Estimates, from a fitted model

For each compound: ML-estimated band gap [electron volts]; ML-estimated melting point T_m [K]; ML-estimated thermal conductivity [W/mK]; ML-estimated bulk modulus B [GPa]; ML-estimated volume per atom V₀ [Å³/atom]
Cd3WS6: 2.16, 1200, 1.2, 38.9, 23.2
CsLaSiS4: 4.03, 1400, 0.9, 24.3, 27.8
CoH6N2I2: 2.68, 600, 1.6, 16.8, 15.12
Cs2SnI5.04Br0.96: 1.35, 720, 0.37, 10.5, 43.1
Pr2FeCrO6: 1.86, 2200, 4.0, 176, 11.77
MnP2: 0.38, 1400, 14, 137, 13.29
CrGa2CoO6 [#14]: 2.20, 1600, 3.8, 179, 10.17
Cu4Mg(SiSe3)2: 2.06, 1200, 1.0, 72, 20.8
TiCo0.3Ni0.7O3: 2.27, 1800, 3.4, 184, 10.21
NaCoTe2: 0.46, 1000, 2.9, 40.8, 24.0
Cd0.83Ca0.17O: 2.69, 1700, 3.7, 137, 13.18
Ba2Zn0.75Mg0.25Si2S7: 3.98, 1400, 1.0, 43.0, 25.1
NaGa0.33In0.67Ge3Se8: 2.23, 880, 0.67, 25.5, 27.0
Ge0.75B0.25C: 2.55, 1800, 100, 187, 11.08
Ga2ZrO5: 4.84, 2000, 5.4, 170, 11.44
YbAs2BiO8: 3.45, 1600, 3.2, 99, 13.36
P0.12V1.88O3: 0.49, 2000, 4.6, 193, 10.05
Cs2In6As3Se14: 1.94, 960, 0.52, 22.1, 30.0
B2SeI1.8Cl0.2O11: 4.12, 660, 1.9, 28.7, 13.55
Ti0.96V0.04O2: 3.14, 2000, 6.1, 207, 10.73
Al0.46Ga0.54As: 1.99, 1500, 15, 75, 22.6
Ag2PdS2: 0.66, 1000, 0.67, 69, 18.30
Zn2WO4: 1.91, 1500, 3.5, 122, 11.92
K6Ca3Co2P6O22: 3.95, 1300, 2.0, 59, 13.98